Estimates for ideal, clean interfaces

[ML-r²SCAN+rVV10] BaTe3 (100) (P-42_1m) covered by BN (0001) (P6_3/mmc): interfacial work of separation = 0.2 J/m2